Mg4Se3S [Cmmm]; ML-r2SCAN+rVV10; estimated dE_g^dir/d ln V -1.55 eV
PdS3Au [R3m, No. 160]; ML-DFT (r2SCAN); R(550 nm) 43.3 %
C15H16Cl2Se2Pd [P-1, No. 2]; ML-r2SCAN+rVV10 shifted to the HSE06 gap; photovoltaic efficiency limit of a 0.5 μm film from direct optical transitions 1.0 %
IrW3(PO4)6 [P1, No. 1]; ML-r2SCAN+U; elastic constant C66 45.4 GPa